Surrogate-model predictions

We ran ML-estimated hybrid DFT (HSE06) on Be on Al's site next to Mg on Al's site in α-Al2O3 (R-3c) (remark: shallow levels aren't counted) and found that its transition level above valence band (-1/-2) is 1.84 eV.
We ran ML-DFT (r2SCAN) on He migration by the interstitial mechanism in TiC (Fm-3m) (rock-salt) and found that its migration barrier is 0.91 eV.
We ran ML-estimated hybrid DFT (HSE06) on the V_Si-Br_N complex in beta-trisilicon tetranitride (remark: shallow levels aren't counted) and found that its transition level above valence band (+1/0) is 1.15 eV.
We ran surrogate hybrid DFT (HSE06) on Zr diffusing interstitially in GaN (gallium mononitride) (P63mc) (wurtzite, q = +4) and found that its migration barrier is 1.7 eV.
We ran ML-predicted DFT (r2SCAN) on Ca-vacancy-assisted migration of Ca-site Si in CaF2 (calcium difluoride) (Fm-3m) (fluorite-type, q = 0) and found that its migration barrier is 1.96 eV.
When Y on Zr's site next to interstitial Fe in monoclinic ZrO2 (P21/c) is calculated with ML-hybrid DFT (HSE06), the binding energy (positive if they attract) (between neutral defects) is 3.63 eV.
When the In_Ge-Be_Ge complex in rutile germanium(IV) oxide (P42/mnm) is calculated with estimated hybrid DFT (HSE06), the binding energy (positive if they attract) (between neutral defects) is 1.1 eV.
When the In_Al-Be_Al complex in wurtzite aluminium nitride is calculated with ML-predicted hybrid DFT (HSE06) (remark: shallow levels aren't counted), the transition level above valence band (0/-1) is 1.03 eV.
When the O_i-Sn_B complex in cubic boron monoarsenide (F-43m) is calculated with ML-hybrid DFT (HSE06), the binding energy (positive if they attract) (between neutral defects) is -0.05 eV.
We ran surrogate hybrid DFT (HSE06) on a vacancy of Si next to interstitial Be in diamond cubic Si (Fd-3m) and found that its binding energy (positive if they attract) (between neutral defects) is 2.3 eV.
We ran estimated DFT (r2SCAN) on Lu diffusing interstitially in La2O3 (lanthanum sesquioxide) (P-3m1) (hexagonal, q = +3) and found that its migration barrier is 1.61 eV.
When Cd on Hf's site next to interstitial C in monoclinic HfO2 (P21/c) is calculated with ML-hybrid DFT (HSE06), the binding energy (positive if they attract) (Cd_Hf(-2) + C_i(-1) → Cd_Hf–C_i(-3)) is 0.06 eV.